Rough figures, taken from calculations and perturbed at random

* corundum (Al2O3), first-neighbour pair formed by the C_O substitutional defect and a single O vacancy: approximate HSE06 (remark: the host may rearrange around C_O–v_O(+8); C_O–v_O(+8) may not be converged; C_O–v_O(+6) can rearrange into a lower defect; the host may rearrange around C_O–v_O(+6); C_O–v_O(+6) may not be converged) transition level below conduction band (+8/+6) 7.36 eV